Machine-learning estimates, not calculations

## molybdenite (molybdenum disulphide) (P6_3/mmc), pair made of Co in an interstitial position and a vacant S site (Co_i–Va_S)
ML-estimated HSE06 hybrid DFT results
remark: shallow levels aren't counted
(1+/0) defect level above the top of the valence band: 0.17 eV

## α-aluminum oxide, pair made of Cu in an interstitial position and Sn incorporated on the Al sublattice (Cu_i–Sn_Al)
estimated HSE06 hybrid DFT results
remark: shallow levels aren't counted
(0/2−) defect level above the top of the valence band: 7.39 eV

## c-indium(III) oxide, pair made of Sb incorporated on the In sublattice and Cl incorporated on the O sublattice (Sb_In–Cl_O)
ML-HSE06 hybrid DFT results
remark: shallow levels aren't counted
(2+/1+) defect level above the top of the valence band: 2.47 eV

## wurtzite gallium(III) nitride, pair made of Ca incorporated on the Ga sublattice and C incorporated on the Ga sublattice (Ca_Ga–C_Ga)
ML-predicted HSE06 hybrid DFT results
remark: shallow levels aren't counted
(1+/0) defect level above the top of the valence band: 0.83 eV

## ferroelectric orthorhombic hafnia, pair made of Si incorporated on the Hf sublattice and S incorporated on the O sublattice (Si_Hf–S_O)
ML-predicted HSE06 hybrid DFT results
remark: shallow levels aren't counted
(6+/4+) defect level above the top of the valence band: 1.01 eV

## α-quartz germania (P3_121), pair made of S incorporated on the O sublattice and Ba incorporated on the Ge sublattice (S_O–Ba_Ge)
surrogate HSE06 hybrid DFT results
remark: shallow levels aren't counted
(1+/0) defect level above the top of the valence band: 2.32 eV

## rhombohedral LaAlO3 (R-3c), K on Al's site next to interstitial H
ML-predicted HSE06 hybrid DFT results
remark: shallow levels aren't counted
(2+/1+) defect level above the top of the valence band: 0.36 eV

## zirconium orthosilicate (I4_1/amd), pair made of Cu incorporated on the Si sublattice and Be incorporated on the Si sublattice (Cu_Si–Be_Si)
ML-HSE06 hybrid DFT results
remark: shallow levels aren't counted
(1−/2−) defect level above the top of the valence band: 1.93 eV